The following values are all machine-learning estimates of the named functional's results, rather than calculations or measurements. Some random noise has been added.

Density functional theory with ML-estimated r2SCAN puts the work of separation (relaxed, with the impurity staying on whichever surface gives the lower energy) for the Co(0001)/WO3(001) (monoclinic tungsten trioxide structure) boundary decorated with 5.5e14 B atoms per square centimetre (remark: not checked against measurements) at 1.2 J/m².
The predicted relaxed separation work for Ag(001) on ruthenium diboride-type RuB2(110) with B at 4.6 atoms per nm² between them (remark: this method has passed no lab check, and failed one on pairs that react), using ML-estimated r2SCAN+rVV10, is 2.4 J/m2.
In the ML-estimated r2SCAN description of CuPd(110) on fluorite-type PbF2(111) with B at a coverage of 0.55 ML where the two meet (remark: not checked against measurements), the interfacial work of separation (both surfaces relaxed, impurity retained by the one that binds it more strongly) is 0.2 J/m².
Next is TiN(001) in contact with fluorite-type ThO2(110) across an interface containing 7.6e14 atoms/cm² of B (remark: this method failed a lab check: a work of adhesion's change between two substrates), where ML-estimated r2SCAN+rVV10 puts the work of separation after relaxation at 1.27 J/m².
Going by ML-estimated r2SCAN+rVV10, the work of separation (relaxed separated slabs minus the joined interface, per unit area, with the impurity on its preferred side) for Cu(001) deposited over 2.9 atoms/nm² of Cl on C-ended WC(0001) (tungsten carbide structure) (remark: this method has passed no lab check, and failed one on pairs that react) should be 2.8 J/m2.
For reference, the ML-estimated r2SCAN relaxed separation work (lower of the values for leaving the impurity on the film or on the substrate) for the CuPd(110)-on-tugarinovite-type WO2(100) interface carrying 4.5e14 H atoms per square centimetre (remark: not checked against measurements) is 1.21 J/m².
[ML-estimated r2SCAN+rVV10] The relaxed film-substrate work of separation for Ti(0001) in contact with β-YF3-type YF3(001) across an interface containing H at a coverage of 3/4 ML (remark: this method failed a lab check: a work of adhesion's change between two substrates) is about 1.1 J/m2.
Entry for Pd(001) on tugarinovite-type MoO2(100) with Al at 9.7 atoms per nm² trapped beneath the film (remark: not checked against measurements): ML-estimated r2SCAN relaxed work of separation (cost per unit area of detaching the film, with the impurity on the more favourable face) = 2.04 J/m².
As for the Ir(111)-on-rhombohedral MoB2-type MoB2(01-12) interface carrying 1.3e15 F atoms per square centimetre (remark: this method has passed no lab check, and failed one on pairs that react), the interfacial work of separation (both surfaces relaxed, impurity retained by the one that binds it more strongly) with ML-estimated r2SCAN+rVV10 comes out at about 0.4 J/m².
With exchange and correlation described by ML-estimated r2SCAN+rVV10, the relaxed film-substrate work of separation for the Ir(001)/bixbyite-type Y2O3(110) boundary decorated with P at 13.9 atoms per nm² (remark: this method failed a lab check: a work of adhesion's change between two substrates) is 1.3 J/m².
The ML-estimated r2SCAN relaxed separation work for Pd-ended delafossite-type PdCoO2(0001) coated with Pd(001), with B impurities at 8.5e14 cm⁻² at the boundary (remark: not checked against measurements) is 3.8 J/m2.
At the ML-estimated r2SCAN level, the relaxed separation work (lower of the values for leaving the impurity on the film or on the substrate) for W(110)/B-ended aluminium diboride-type ScB2(11-21) with 1/4 ML of N between film and substrate (remark: not checked against measurements) is 3.9 J/m2.
Our ML-estimated r2SCAN+rVV10 estimate of the film-substrate work of separation (including relaxation, with the impurity remaining on the surface where it is more stable) for an interface holding B at 5.5 atoms per nm² between Au(111) and RhSi(001) (FeSi structure) (remark: this method has passed no lab check, and failed one on pairs that react) is 2.07 J/m2.
Modelling Ag(111)/Pd2Si(11-21) (Fe2P structure) with a sheet density of 7.5e14 N atoms per cm² between film and substrate (remark: not checked against measurements) with ML-estimated r2SCAN, one finds that the work of separation is about 0.6 J/m2.
Note on Pd(111) on HfO2(210) (polar orthorhombic hafnia structure) with a sheet density of 8.8e14 F atoms per cm² where the two meet (remark: this method failed a lab check: a work of adhesion's change between two substrates): work of separation with ML-estimated r2SCAN+rVV10 is 1.65 J/m2.
With ML-estimated r2SCAN, the relaxed work of separation (impurity left on the energetically preferred surface) for the Ce(111)/rock salt-type ZrC(001) boundary decorated with 1.3e15 O atoms per square centimetre (remark: not checked against measurements) is 0.9 J/m2.
Q: What is the ML-estimated r2SCAN relaxed work of separation (cost per unit area of detaching the film, with the impurity on the more favourable face) for an overlayer of TiN(001) on Al2O3(0001) (corundum structure) with 1.1e15 atoms/cm² of Cl at the buried interface (remark: not checked against measurements)? A: 0.32 J/m².
